Predictions of a model fitted to DFT for materials that may not exist

With ML-r²SCAN+rVV10, we obtain for GeSiSe4 (space group Aea2) (remark: without LO-TO splitting) a highest-frequency Γ mode without LO–TO splitting of 458 1/cm.
With ML-r2SCAN, we obtain for F$_{3}$Ga$_{2}$GeLiO$_{2}$ (space group P$\bar{3}$m1) (remark: without LO-TO splitting) a highest-frequency Γ mode without LO–TO splitting of 690 1/cm.
Calculations on palladium manganese tin sulfide (PdMnSnS$_{4}$) (space group Imma) with ML-r2SCAN (remark: without LO-TO splitting) yield a highest-frequency Γ mode without LO–TO splitting of 341 1/cm.
With ML-r2SCAN, we obtain for cesium protactinium oxide (CsPaO$_{3}$) (space group Fd$\bar{3}$m) (remark: without LO-TO splitting) a highest-frequency Γ mode without LO–TO splitting of 610 1/cm.
With ML-r2SCAN, we obtain for CLu$_{2}$N$_{2}$O$_{2}$ (space group P1) (remark: without LO-TO splitting) a highest-frequency Γ mode without LO–TO splitting of 2334 1/cm.
With ML-r²SCANh, we obtain for rubidium neodymium oxide (Rb$_{5}$NdO$_{4}$) (space group Pmmn) (remark: without LO-TO splitting) a highest-frequency Γ mode without LO–TO splitting of 499 1/cm.
With ML-r²SCAN+U, we obtain for CaLaGaOsO6 (space group P21) (remark: without LO-TO splitting) a highest-frequency Γ mode without LO–TO splitting of 754 1/cm.
With ML-r²SCAN+U, we obtain for barium cobalt fluoride (BaCoF$_{5}$) (space group P2$_{1}$2$_{1}$2$_{1}$) (remark: without LO-TO splitting) a highest-frequency Γ mode without LO–TO splitting of 599 1/cm.
Calculations on C$_{16}$H$_{16}$N$_{6}$O$_{8}$ (space group Pnma) with ML-r2SCAN (remark: without LO-TO splitting) yield a highest-frequency Γ mode without LO–TO splitting of 3346 1/cm.
Calculations on GaInO$_{8}$P$_{2}$ (space group P222) with ML-r²SCAN+rVV10 (remark: without LO-TO splitting) yield a highest-frequency Γ mode without LO–TO splitting of 1208 1/cm.
Calculations on CdAu2SnS4 (space group P2/c) with ML-r²SCAN+rVV10 (remark: without LO-TO splitting) yield a highest-frequency Γ mode without LO–TO splitting of 376 1/cm.
With ML-r2SCAN, we obtain for Be$_{5}$Ge$_{3}$N$_{10}$Pt$_{2}$ (space group C2/c) (remark: without LO-TO splitting) a highest-frequency Γ mode without LO–TO splitting of 907 1/cm.
With ML-r2SCAN, we obtain for CsO$_{8}$OsP$_{2}$ (space group P$\bar{3}$) (remark: without LO-TO splitting) a highest-frequency Γ mode without LO–TO splitting of 1189 1/cm.
Calculations on sodium silver phosphide (Na$_{2}$AgP) (space group Cmcm) with ML-r²SCAN+rVV10 (remark: without LO-TO splitting) yield a highest-frequency Γ mode without LO–TO splitting of 317 1/cm.
With ML-r²SCANh, we obtain for AgGeP$_{3}$Si (space group Cc) (remark: without LO-TO splitting) a highest-frequency Γ mode without LO–TO splitting of 508 1/cm.
With ML-r2SCAN, we obtain for Ge$_{2}$O$_{3}$SeSr (space group Fmm2) (remark: without LO-TO splitting) a highest-frequency Γ mode without LO–TO splitting of 760 1/cm.
Calculations on Fr$_{6}$STe$_{2}$ (space group Pnma) with ML-r²SCAN+rVV10 (remark: without LO-TO splitting) yield a highest-frequency Γ mode without LO–TO splitting of 163 1/cm.
With ML-r2SCAN, we obtain for magnesium cadmium sulfide (MgCdS$_{2}$) (space group Pna2$_{1}$) (remark: without LO-TO splitting) a highest-frequency Γ mode without LO–TO splitting of 351 1/cm.
With ML-r2SCAN, we obtain for intermetallic Y$_{6}$MnGa$_{2}$ (space group P$\bar{6}$2m) (remark: without LO-TO splitting) a highest-frequency Γ mode without LO–TO splitting of 185 1/cm.
With ML-r²SCAN+U, we obtain for BaCoO$_{8}$P$_{2}$ (space group C2/m) (remark: without LO-TO splitting) a highest-frequency Γ mode without LO–TO splitting of 1132 1/cm.
With ML-r2SCAN, we obtain for TbTaGe (space group P4/nmm) (remark: without LO-TO splitting) a highest-frequency Γ mode without LO–TO splitting of 224 1/cm.
With ML-r²SCAN+U, we obtain for rubidium bismuth oxide (Rb$_{3}$BiO$_{4}$) (space group R$\bar{3}$m) (remark: without LO-TO splitting) a highest-frequency Γ mode without LO–TO splitting of 585 1/cm.
With ML-r2SCAN, we obtain for intermetallic Ca$_{4}$RhPt (space group C2/c) (remark: without LO-TO splitting) a highest-frequency Γ mode without LO–TO splitting of 229 1/cm.
Calculations on intermetallic Fe$_{2}$Rh$_{3}$Sn (space group Cmmm) with ML-r2SCAN (remark: without LO-TO splitting) yield a highest-frequency Γ mode without LO–TO splitting of 251 1/cm.